Source of all values: a machine-learned model estimating the named method's output, not calculations or measurements. Some random noise has been added.

When the Au interstitial held at the Al4V cluster in diamond-cubic germanium (Fd-3m) (remark: all defects neutral) is treated with estimated DFT-HSE06, the interstitial-to-cluster binding energy is 4.1 eV.
Note that the estimated DFT-HSE06 pairing energy (positive means attraction) for neutral pair from neutral constituents for the complex formed by substitutional H and substitutional Cr in diamond-cubic germanium is about 1.2 eV.
Property: complex binding energy for neutral pair from neutral constituents (energy released on pairing); system: the Sn–Zn complex (Sn$_{Si}$–Zn$_{i}$) in zinc-blende Si$_{0.5}$Ge$_{0.5}$ (F$\bar{4}$3m, ordered alloy phase); estimated DFT-HSE06 value: 0.59 eV.
Estimated DFT-HSE06 | Hf on Si's site next to Na on Si's site in diamond cubic Si (Fd-3m) | association energy (neutral defects, energy released on pairing) | 2.5 eV
This section concerns the Co_Ge-Co_Si associate in zincblende SiGe (long-range-ordered alloy), whose binding energy (positive if they attract) (between neutral defects) in estimated DFT-HSE06 is 0.1 eV.
Estimated DFT-HSE06 interstitial trapping energy for silicon (Si) containing an extra Co atom between lattice sites attached to the vacancy-centred Sn3V cluster (remark: all defects neutral): about 2.1 eV.
We report the estimated DFT-HSE06 trap binding energy (last interstitial only, all species neutral, positive if trapped) for diamond-cubic Ge containing interstitial Mo attached to the vacancy-centred S3V cluster as 2.0 eV.
In this work, the complex binding energy (neutral pair from neutral constituents, > 0 is attractive) for the (F_i–Li_i) defect complex in zinc-blende SiGe (#216, ordered mixed crystal) at the estimated DFT-HSE06 level is 0.7 eV.
For a system consisting of a monovacancy with two As and two Se substituted in its first shell in Si, the estimated DFT-HSE06 total neutral-cluster binding energy is 8.9 eV.
The estimated DFT-HSE06 functional places the capture energy (drop in energy on adding one neutral interstitial to the neutral cluster) for Si (elemental silicon) containing one Li atom in an interstitial position attached to the dopant-decorated vacancy Mg3V at 1.26 eV.
The estimated DFT-HSE06 result for the binding energy (neutral pair from neutral constituents, positive if bound) of Au on Ge's site next to Ni on Ge's site in diamond-cubic Ge (Fd-3m) is -0.1 eV.
With exchange and correlation described by estimated DFT-HSE06, the trapping energy (energy released when the neutral cluster binds one more neutral interstitial) for α-Ge containing an extra Ta atom between lattice sites attached to a cluster of four Bi substituted next to a vacancy is 0.75 eV.
Modelling a vacancy of Si next to Sn on Si's site in zinc-blende SiGe (F-43m, an ordered alloy) with estimated DFT-HSE06, one finds that the E<sub>bind</sub> for neutral pair from neutral constituents (positive = bound) is 0.7 eV.
